Values estimated by a neural network for possibly hypothetical materials

When Ca4Mn3O7(BO3) (Amm2) is calculated with ML-r²SCAN, the predicted smallest direct gap is 1.40 eV.
When B<sub>4</sub>Sc<sub>2</sub>Si<sub>3</sub>O<sub>11</sub> (P2<sub>1</sub>2<sub>1</sub>2) is calculated with ML-HSE06, the predicted smallest direct gap is 2.71 eV.
When Ca<sub>3</sub>Sc<sub>3</sub>TaSi<sub>2</sub>O<sub>14</sub> (P2<sub>1</sub>/m) is calculated with ML-HSE06, the predicted smallest direct gap is 5.77 eV.
We ran ML-GW (G₀W₀@r²SCAN) on LiPTeO<sub>5</sub> (P-1) and found that its predicted smallest direct gap is 6.52 eV.
When NaSr<sub>2</sub>AlS<sub>4</sub> (P2<sub>1</sub>/m) is calculated with ML-HSE06, the predicted smallest direct gap is 3.61 eV.
When Tl3RuF6 (#2) is calculated with ML-r²SCAN, the predicted smallest direct gap is 0.69 eV.
We ran ML-HSE06 on LiHTiO<sub>3</sub> (P-1) and found that its predicted smallest direct gap is 5.17 eV.
When Au<sub>2</sub>InKS<sub>4</sub> (I-42m) is calculated with ML-r²SCAN+rVV10, the predicted smallest direct gap is 0.72 eV.
We ran ML-r²SCAN+U on CsV(SeO<sub>4</sub>)<sub>2</sub> (I4<sub>1</sub>/a) and found that its predicted smallest direct gap is 1.71 eV.
When Ba<sub>2</sub>Li<sub>3</sub>Zr<sub>4</sub>VSeO<sub>13</sub> (P-1) is calculated with ML-r²SCAN, the predicted smallest direct gap is 1.80 eV.
When Sn2(CO3)F2 (Pbcn) is calculated with ML-r²SCAN, the predicted smallest direct gap is 3.74 eV.
We ran ML-HSE06 on RbBaCl<sub>3</sub> (R3c) and found that its predicted smallest direct gap is 6.61 eV.
When Sr2Y2Ge5O14 (P1) is calculated with ML-r²SCANh, the predicted smallest direct gap is 4.16 eV.
When Na<sub>2</sub>AgPdF<sub>6</sub> (P1) is calculated with ML-HSE06, the predicted smallest direct gap is 1.78 eV.
We ran ML-r²SCAN+U on K<sub>2</sub>U<sub>3</sub>PuO<sub>12</sub> (R-3m) and found that its predicted smallest direct gap is 1.63 eV.
When C4H6Br2F2OV (P-1) is calculated with ML-r²SCAN+rVV10, the predicted smallest direct gap is 1.95 eV.
When Cs<sub>2</sub>PdTe<sub>2</sub> (Immm) is calculated with ML-r²SCAN, the predicted smallest direct gap is 1.58 eV.
When PbPdCl<sub>6</sub> (P-31c) is calculated with ML-r²SCAN+U+rVV10, the predicted smallest direct gap is 1.60 eV.
When SiAs<sub>2</sub>Se<sub>3</sub> (P4<sub>1</sub>2<sub>1</sub>2) is calculated with ML-HSE06, the predicted smallest direct gap is 2.16 eV.
We ran ML-r²SCAN+rVV10 on Ba4As2Te (Fd-3m) and found that its predicted smallest direct gap is 1.30 eV.
We ran ML-HSE06 on Rb<sub>8</sub>Mg<sub>6</sub>Tl<sub>4</sub>Cu<sub>12</sub>O<sub>15</sub> (C2) and found that its predicted smallest direct gap is 2.15 eV.
When NaLiSb2W2O12 (P-1) is calculated with ML-HSE06, the predicted smallest direct gap is 4.46 eV.
When ThO<sub>2</sub> (thorium dioxide) (I4<sub>1</sub>/amd) is calculated with ML-r²SCAN0, the predicted smallest direct gap is 7.19 eV.
When Ni3TeO6 (R3) is calculated with ML-r²SCAN, the predicted smallest direct gap is 1.83 eV.